Machine-learning estimates, not calculations

ML-predicted HSE06 run on monoclinic HfO2, Na on Hf's site next to interstitial Li finished: binding energy (positive if they attract) (Na_Hf(+1) + Li_i(+1) → Na_Hf–Li_i(+2)) = 0.11 eV
surrogate HSE06 run on α-Al2O3 (R-3c), Ca substituting for Al in the first coordination shell of the Be-on-Al substitution finished: binding energy of the 0 complex = 1.14 eV
ML-predicted HSE06 run on bixbyite In2O3, Mo on In's site next to interstitial Na finished: stabilization energy of the pair in Mo_In(+3) + Na_i(+1) → Mo_In–Na_i(+4) = -1.02 eV
surrogate r2SCAN run on Y2O3 (Ia-3), interstitial Na diffusion, bixbyite, charge +1 finished: rate-limiting migration barrier = 1.35 eV
ML-predicted HSE06 run on MgO (Fm-3m), C substituting for O directly beside a single Li interstitial (remark: shallow levels aren't counted) finished: thermodynamic charge transition level (+3/+1) from the valence band = 1.84 eV
surrogate HSE06 run on 4H-SiC, As on Si's site next to Re on Si's site (remark: shallow levels aren't counted) finished: ε(0/-1) above the valence band maximum = 2.59 eV
estimated HSE06 run on alpha-quartz SiO2 (P3221), Al_Si-Be_i complex finished: reaction energy gain for Al_Si(-1) + Be_i(+2) → Al_Si–Be_i(+1) = 2.89 eV
ML-HSE06 run on orthorhombic Si2N2O, vacancy of N next to interstitial Ni (remark: shallow levels aren't counted) finished: transition level for +2/+1 relative to the VBM = 0.88 eV
surrogate HSE06 run on hexagonal La2O3 (P-3m1), iodine on the oxygen site paired with a H_i interstitial finished: binding energy for E_F pinned at mid-gap = 0.24 eV
surrogate HSE06 run on silicon, complex of N in place of one Si atom and a Si interstitial finished: binding energy (positive if they attract) (N_Si(0) + Si_i(+1) → N_Si–Si_i(+1)) = 3.59 eV
ML-predicted HSE06 run on diamond-cubic Ge (Fd-3m), W_Ge-Ge_i complex finished: binding energy (positive if they attract) (W_Ge(+2) + Ge_i(0) → W_Ge–Ge_i(+2)) = 0.97 eV
ML-estimated r2SCAN run on HfSiO4 (I41/amd), Sc migration by the interstitial mechanism, zircon-type, charge +1 finished: energy barrier for diffusion (excluding formation) = 0.24 eV
ML-estimated HSE06 run on HfZrO4 (Pc), complex of the Sb_Hf substitutional defect and the Mn interstitial at nearest-neighbour separation, an ordered alloy (remark: shallow levels aren't counted) finished: ε(-1/-2) − E_V = 4.66 eV
ML-predicted HSE06 run on wurtzite AlN, nearest-neighbour configuration of Sc on the Al sublattice and Ga substituting for N finished: fixed-charge binding energy (q = +3) = 0.61 eV
ML-predicted HSE06 run on zinc-blende GaAs (F-43m), As_Ga-Ge_Ga pair finished: binding energy (positive if they attract) (As_Ga(0) + Ge_Ga(+1) → As_Ga–Ge_Ga(+1)) = 0.08 eV
ML-HSE06 run on cuprite (Cu2O), Sn substituting for Cu next to a vacancy on the O site (remark: shallow levels aren't counted) finished: ε(+1/0) referenced to the valence band edge = 1.39 eV